Properties predicted by machine learning for real and hypothetical materials (not first-principles results).

Ba3In3Sn2Zn (No. 189) / ML-r²SCAN / imaginary part of the interband dielectric function at 1.25 eV 37.8
CrIr2Ni8 (No. 12) / ML-r²SCAN / imaginary part of the interband dielectric function at 1.25 eV 54.2
Ag8Pt (No. 62) / ML-r²SCAN / imaginary part of the interband dielectric function at 1.25 eV 10.8
Ba4Cl4S (No. 12) / ML-r2SCAN+rVV10 / imaginary part of the interband dielectric function at 1.25 eV 1.05